Output of a DFT surrogate for known or invented materials.

Task: estimate the ML-DFT-r2SCAN result for Mn4CoIr2Rh (P4/mmm).
Answer: universal anisotropy 0.85

Q: What does ML-r2SCAN shifted to the HSE06 gap give for Na2SmWO4(PO4) (Ibca)?
A: The index of refraction n for 589 nm light is 1.73.